Neural-network predictions for known or invented materials (not simulated directly).

| Compound | Space group | System | Theory | Remark | Result |
|---|---|---|---|---|---|
| HfO7P2 | P2_1/c | - | ML-r²SCAN | - | shear modulus μ 35.3 GPa |
| amorphous Ir92Sc8 oxide | - | - | ML-r²SCAN | a learned potential made the glass | static k value 14.6 |
| Ga2AsP with an amorphous Al0.7Tm0.3O1.09N0.27 overlayer | - | - | ML-r²SCAN with hybrid band edges | a learned potential made the glass; this method failed a lab check; 4f levels left out | conduction band discontinuity (Al0.7Tm0.3O1.09N0.27 relative to Ga2AsP) 1.54 eV |
| Ba7F45GaIn7Li7 | Cm | - | ML-r²SCAN | - | εs 9.8 |
| BaMgO2 | Cmcm | substitutional Cr impurity at the Mg site | ML-DD-RSH-CAM | further charges may be stable | charge-state transition level (+/0) referenced to the VBM 4.37 eV |
| glassy Hf0.58Si0.42O1.556N0.296 | - | - | ML-r²SCAN+rVV10 | a learned potential made the glass | Young's modulus 123 GPa |
| K2O3Rh | C2/c | - | ML-r²SCAN | - | high-frequency dielectric constant 5.82 |
| Ag2Ba4LaRb2S10Y | P-1 | - | ML-HSE | - | predicted bandgap energy 1.00 eV |